Estimated by a model fitted to DFT

compound  space group  system  functional  remark  result
zinc-blende ZnS  -  nearest-neighbor pair of silicon replacing a sulfur atom and arsenic substituting for sulfur  ML-estimated HSE06  shallow levels aren't counted  0/-1 charge-state transition energy above the VBM 1.2 eV
HfZrO4  Pc  Li on Hf's site next to W on Zr's site, an ordered alloy  ML-predicted HSE06  shallow levels aren't counted  transition level above valence band (-5/-6) 5.47 eV
monoclinic ZrO2  -  complex of sulfur at an oxygen site and a potassium atom at an interstitial site  ML-predicted HSE06  shallow levels aren't counted  +3/+1 thermodynamic level (from VBM) 1.81 eV
theta-Al2O3  -  B substituting for Al paired with substitutional Sc on the Al site at nearest-neighbour distance  ML-HSE06  shallow levels aren't counted  position of the +1/0 level above the VBM 0.72 eV
4H-SiC  -  1NN complex of Be on the C sublattice with a single Bi atom replacing Si  ML-estimated HSE06  shallow levels aren't counted  transition level above valence band (0/-1) 1.07 eV
wurtzite AlN  P63mc  Ca_Al-Mn_Al pair  ML-predicted HSE06  shallow levels aren't counted  transition level for 0/-1 relative to the VBM 1.86 eV
hexagonal La2O3  -  1NN complex of one Sn atom in place of a host La atom with the P_La substitutional defect  ML-estimated HSE06  shallow levels aren't counted  ε(+1/-1) above the valence band maximum 3.84 eV
monoclinic HfO2  -  Al_Hf-As_Hf complex  estimated HSE06  shallow levels aren't counted  0/-2 thermodynamic level (from VBM) 3.49 eV
bixbyite In2O3  -  N_i defect and the Hf-on-In substitution on neighbouring sites  ML-HSE06  shallow levels aren't counted  energy of the +3/+2 transition above the valence band top 0.84 eV
α-quartz SiO2  P3221  first-neighbour pair formed by the V_Si defect and Sb on the Si sublattice  estimated HSE06  shallow levels aren't counted  E(-3/-5) − E_VBM 7.19 eV
rutile GeO2  -  Sc on the Ge site paired with interstitial Co  estimated HSE06  shallow levels aren't counted  (+2/+1) level measured from the valence band maximum 0.8 eV
h-BN  -  Al substituting for B and a single O interstitial on neighbouring sites  estimated HSE06  shallow levels aren't counted  +1/0 charge-state transition energy above the VBM 0.38 eV
hexagonal GaN  -  interstitial F atom immediately neighbouring Y on the Ga sublattice  estimated HSE06  shallow levels aren't counted  +1/0 ionization level above the VBM 0.62 eV
tetragonal SrTiO3  -  complex of In on the Sr site and a Ti_Sr substitution  ML-estimated HSE06  shallow levels aren't counted  location of ε(+1/0) above the valence band edge 3.34 eV
wurtzite ZnO  -  one Fe atom in an interstitial position and the Cr_i defect side by side  ML-predicted HSE06  shallow levels aren't counted  E(+4/+3) − E_VBM 0.63 eV
wurtzite BeO  -  Ta replacing a Be atom next to a H_i interstitial  ML-predicted HSE06  shallow levels aren't counted  transition level above valence band (0/-1) 8 eV